Learned estimates of DFT results (not simulated directly):

1. WMnNaO6 (C2/c, #15), 300 K: ML-r2SCAN+U k_L (no isotope scattering) 2.86 W m⁻¹ K⁻¹
2. PuO2H (P21/m, #11), 300 K: ML-r2SCAN+U k_L (no isotope scattering) 6.6 W m⁻¹ K⁻¹
3. Cs2SiTe4 (C2/m): ML-r²SCAN directionally averaged lattice thermal conductivity κ_l at room temperature for a monoisotopic composition (Peierls–Boltzmann equation, r2SCAN) 0.320 W m⁻¹ K⁻¹
4. IrVNd5O12 (P21, #4), 300 K: ML-r2SCAN+U k_L (no isotope scattering) 2.16 W m⁻¹ K⁻¹